# Output of a DFT surrogate for possibly hypothetical materials (not simulated directly)

Calculations on MnPt3O8 in R-3m (at 300 K) with ML-r2SCAN+rVV10 yield a κ_L of 89 W m⁻¹ K⁻¹.
With ML-r2SCAN+U, we obtain for rhombohedral ZnMnCa2SrO6 in R-3c, rhombohedral (at 300 kelvin) a κ_L of 2.73 W m⁻¹ K⁻¹.